Machine-learning estimates, not calculations

[estimated HSE06] θ-Al2O3 (space group C2/m), Lu on Al's site next to P on Al's site (remark: shallow levels aren't counted): transition level (+2/0) below Ec = 2.33 eV
[ML-predicted HSE06] InP, P-on-In antisite adjacent to a C interstitial (P(In)–C(i)) (remark: shallow levels aren't counted): donor level (+1/0) below Ec = 0.58 eV
[ML-estimated HSE06] cubic Sc2O3, Sb atom occupying a Sc lattice site adjacent to a Fe interstitial (Sb(Sc)–Fe(i)) (remark: shallow levels aren't counted): transition level (+4/+3) below Ec = 3.75 eV
[ML-HSE06] monoclinic HfO2 (space group P2_1/c, no. 14), Re atom occupying a Hf lattice site adjacent to an Y atom occupying a Hf lattice site (ReHf–YHf) (remark: shallow levels aren't counted): donor level (+1/0) below Ec = 2.9 eV
[ML-estimated HSE06] 4H-SiC, Cl atom occupying a C lattice site adjacent to a N atom occupying a C lattice site (ClC–NC) (remark: shallow levels aren't counted): acceptor level (0/−1) below Ec = 0.03 eV